Surrogate-model predictions

We ran surrogate r2SCAN+rVV10 on Na(110) on top of Pt-terminated PtCoO2(0001) (remark: this method has passed no lab check, and failed one on pairs that react) and found that its W_sep is 2.32 J/m^2.